Surrogate-model predictions

Formula, Method, Remark, Work of separation [J/m²]
TiAl(101) on GeO2(110) (rutile structure), ML-predicted r²SCAN+rVV10, this method failed a lab check: a work of adhesion's change between two substrates, 2.21
Cu(110) on a PtSn(101̄0) substrate, ML-predicted r²SCAN+rVV10, -, 2.22
R-3m LaCuO2(01-12) on P21/c ZrO2(111), ML-predicted r²SCAN+rVV10, -, 1.37
Ni₃Ge(110) on a NbFeSb(110) substrate, ML-predicted r²SCAN+rVV10, this method failed a lab check: work of separation, 4.12
MgAg(110) on a CoSi₂(111) substrate, ML-predicted r²SCAN+rVV10, -, 2.23
P-3m1 BaMg2As2(0001) on R-3m Bi2Te3(0001), ML-predicted r²SCAN+rVV10, -, 0.55
Nb(100) on a V₃Ge(110) substrate, ML-predicted r²SCAN+rVV10, -, 4.97
Ag(100) on an YPt₃(100) substrate, ML-predicted r²SCAN+rVV10, -, 3.55
GaP(110) on a CrSi₂(101̄0) substrate, ML-predicted r²SCAN+rVV10, -, 1.83
Na(111) on a β-Co(110) substrate, ML-predicted r²SCAN+rVV10, -, 1.48
WO₃(001) covered by NiAl(110), ML-predicted r²SCAN+rVV10, this method failed a lab check: a work of adhesion's change between two substrates, 1.16
Fd-3m Pd13Te3(111) on Fd-3m TiW(111) [bcc (111)], ML-predicted r²SCAN+rVV10, -, 5.65
Pt₂Si(112) on a Ba₂Nb₅O₉(001) substrate, ML-predicted r²SCAN+rVV10, -, 1.68
VB(010) on a Ba₂Nb₅O₉(001) substrate, ML-predicted r²SCAN+rVV10, -, 4.64
BaPd(010) on a V(100) substrate, ML-predicted r²SCAN+rVV10, -, 1.62
Bi₂Ir₂O₇(100) on a SrO(100) substrate, ML-predicted r²SCAN+rVV10, this method failed a lab check: work of separation, 1.04